According to ML-r2SCAN, InAu2Pt (space group P4mm) has a minimum Drude plasma frequency over polarization directions of 6.75 eV.
According to ML-r2SCAN, a neutral Cd vacancy in Ag2CdGeSe4 (space group Pmn21) (Cd-rich) has an unrelaxed E_form of 2.78 eV.
According to ML-r2SCAN, TiSr2GeO6 (100) (space group P4/mmm) (from the bulk band edges) has an electron affinity of 3.53 eV.
According to ML-r2SCAN+rVV10 shifted to the HSE06 gap, K3IF2 (space group Immm) has a RI at 589 nm of 1.61.
At the ML-r2SCAN+rVV10 with HSE06 band edges level, Cr on As's site in Ga5As3Se3 (space group Cm) (in the growth that favours it most) (remark: further charges may be stable) shows an E_form at the VBM (q = -1) of 2.33 eV.
According to ML-r2SCAN shifted to the HSE06 gap, AlKAsH (space group P6_3mc) has a lowest photon energy with direct absorption coefficient α_dir ≥ 1 μm⁻¹ of 3.08 eV.
At the ML-r2SCAN level, RuIn8Nb3Mg4Ba4 (space group P3m1) shows a DOS at the Fermi level of 0.551 per eV per atom.
At the ML-r2SCAN level, Cu2PtPd5 (space group Pbam) shows a product of resistivity and electron mean free path along the most favourable axis of 7.2 ×10⁻¹⁶ Ω m².